Neural-network predictions (not first-principles results).

Within ML-r²SCAN+rVV10 with HSE06 band edges, the La₂O₂S(0001) [P3̄m1]/Cs₂PtCl₆(110) [Fm3̄m] heterointerface is found to have an E$_c$(La$_2$O$_2$S) - E$_c$(Cs$_2$PtCl$_6$) of 2.9 eV.
Within ML-r²SCAN+rVV10 with HSE06 band edges, a rhombohedral Ba$_3$P$_2$O$_8$(0001)/rhombohedral YOF(0001) stack is found to have an E$_c$(Ba$_3$P$_2$O$_8$) - E$_c$(YOF) of 2.5 eV.
an orthorhombic SrSnO$_3$(010)/tetragonal MgGeP$_2$(001) stack was studied in ML-r²SCAN+rVV10 with HSE06 band edges, where its E$_c$(SrSnO$_3$) - E$_c$(MgGeP$_2$) equals -0.9 eV.
I41/a SrWO4(001) on Pnnm OsP2(010) was studied in ML-r²SCAN+rVV10 with HSE06 band edges, where its E$_c$(SrWO$_4$) - E$_c$(OsP$_2$) equals 1.5 eV.
a trigonal Te(10-10)/tetragonal InGaSb$_2$(100) [zincblende (110)] stack was studied in ML-r²SCAN+rVV10 with HSE06 band edges, where its E$_c$(Te) - E$_c$(InGaSb$_2$) equals 0.2 eV.
Within ML-r²SCAN+rVV10 with HSE06 band edges, a rhombohedral Ba$_3$As$_2$O$_8$(0001)/hexagonal Si$_3$N$_4$(10-10) stack is found to have an E$_c$(Ba$_3$As$_2$O$_8$) - E$_c$(Si$_3$N$_4$) of -1.7 eV.
a cubic SrF$_2$(111)/rhombohedral Tl$_2$O(0001) stack was studied in ML-r²SCAN+rVV10 with HSE06 band edges, where its E$_c$(SrF$_2$) - E$_c$(Tl$_2$O) equals 3.8 eV.
Within ML-r²SCAN+rVV10 with HSE06 band edges, a monoclinic HgCdO$_2$(100)/orthorhombic Sr$_2$PdO$_3$(001) stack is found to have an E$_c$(HgCdO$_2$) - E$_c$(Sr$_2$PdO$_3$) of -1.2 eV.